Estimated by a model fitted to DFT

| Crystal | Functional | Interface separation energy [J m-2] |
|---|---|---|
| Fd-3m Si(100) on I-4 Cu2ZnGeTe4(001) | estimated r2SCAN+rVV10 | 1.6 |